# Surrogate-model predictions (not simulated directly)

With ML-r2SCAN meta-GGA, we obtain for In16H16N2S (space group No. 2) a r2SCAN band gap before spin-orbit correction of 0.8 eV. With ML-r2SCAN+rVV10, we obtain for C7H10ClO5As (space group P-1) an energy separation to the next conduction band of 0.1 eV. Calculations on CaLa4Al4TiO15 (space group Cmmm) with ML-r2SCAN meta-GGA yield a max. polar LO freq. of 816 cm^-1. Calculations on LiBa2(CN2)I3 (space group No. 227) (at T = 300 K) with ML-r2SCAN meta-GGA yield a percentage of lattice thermal conductivity from wave-like tunnelling of 31. Calculations on the junction between Si0.34375Ge0.65625 and GaP0.5Sb0.5 grown on Ge(110) with ML-HSE06 with spin–orbit coupling yield an estimated energy gap of Si0.34375Ge0.65625 of 0.9 eV. With ML-r2SCAN+rVV10 shifted to the HSE06 gap, we obtain for Sb2S3 (space group No. 62) a birefringence Δn at long wavelengths of 0.6. Calculations on YSb3S6 (space group No. 31) (at T = 300 K) with ML-r2SCAN+rVV10 yield a median phonon group velocity (heat-carrying modes) of 1.8 km/s. With ML-r2SCAN meta-GGA, we obtain for Mg2AgIn8 (space group P4/mmm) a cohesive energy E_c of 2.3 eV/atom.